Within ML-r2SCAN, ruthenium in tantalum at 600 K is found to have a Gibbs free energy of grain boundary segregation of -0.44 eV.

Rh in Ta at 500 K was studied in ML-r2SCAN, where its Gibbs free energy of grain boundary segregation equals -0.61 eV.

Within ML-r2SCAN, hafnium in hexagonal close-packed cobalt at 450 K is found to have a Gibbs free energy of grain boundary segregation of -0.69 eV.

Within ML-r2SCAN, lanthanum in nickel at 600 K is found to have a Gibbs free energy of grain boundary segregation of -2.20 eV.

Within ML-r2SCAN, Ga in Ti at 650 K is found to have a Gibbs free energy of grain boundary segregation of -0.25 eV.

Within ML-r2SCAN, tantalum in aluminum at 450 K is found to have a Gibbs free energy of grain boundary segregation of -0.32 eV.

Within ML-r2SCAN, beryllium in tungsten at 500 K is found to have a Gibbs free energy of grain boundary segregation of -1.86 eV.

Within ML-r2SCAN, fluorine in aluminum at 850 K is found to have a Gibbs free energy of grain boundary segregation of -0.72 eV.

Hf in Al at 700 K was studied in ML-r2SCAN, where its Gibbs free energy of grain boundary segregation equals -0.33 eV.

Within ML-r2SCAN, thallium in silver at 900 K is found to have a Gibbs free energy of grain boundary segregation of -0.23 eV.

Within ML-r2SCAN, oxygen in silver at 600 K is found to have a Gibbs free energy of grain boundary segregation of -0.36 eV.

Within ML-r2SCAN, Zr in Rh at 400 K is found to have a Gibbs free energy of grain boundary segregation of -0.61 eV.